Crystal, Space group, Theory, Energy separation to the next conduction band [eV]
monoclinic K₂CdPd₂O₆, C2/m, ML-r2SCAN meta-GGA, 0.31
orthorhombic LiTlCaCl₄, Imma, ML-r2SCAN+rVV10, 0.24
tetragonal Fe₄Ge₅, P4̄c2, ML-r2SCAN meta-GGA, 0.08
monoclinic AgP₃O₅, C2/m, ML-r2SCAN meta-GGA, 0.22
tetragonal La₂Na₂O₂TeSe, P4mm, ML-r2SCAN meta-GGA, 0.09
C15H18N2O2S, P-1, ML-r2SCAN+rVV10, 0.09
monoclinic Ca₂BiSbAs₂S₈, P2₁/m, ML-r2SCAN meta-GGA, 0.11
NpSbS4, C2/m, ML-r2SCAN+rVV10, 0.33
trigonal Ca₆N₃Cl₂F, P3̄m1, ML-r2SCAN meta-GGA, 0.24
Ta2O5, Cm, ML-r2SCAN meta-GGA, 0.26
monoclinic K₂NaNbO₄, P2/m, ML-r2SCAN meta-GGA, 0.44
Na2LiSb, Pbcn, ML-r2SCAN+rVV10, 0.35